Surrogate-model predictions

[surrogate r2SCAN+rVV10] Hf(0001) in contact with MoO2(100) (remark: this method has passed no lab check, and failed one on pairs that react): work of separation (WoS) = 3.8 J m⁻²
[surrogate r2SCAN+rVV10] La(001) in contact with C-terminated W2C(110) (remark: this method has passed no lab check, and failed one on pairs that react): work of separation (WoS) = 3.21 J m⁻²